At the ML-r²SCAN level, BaPdIn6 (P4/mmm) shows a Poisson's ratio (μ) of 0.303.
At the ML-r²SCAN level, SbO(SO4) (P-1) shows a Poisson's ratio (μ) of 0.258.
At the ML-r2SCAN+rVV10 level, ZrNb2Zn2P2Se12 (P3) shows a Poisson's ratio (μ) of 0.265.
At the ML-r²SCAN level, Li2Al6GeB5 (Cm) shows a Poisson's ratio (μ) of 0.198.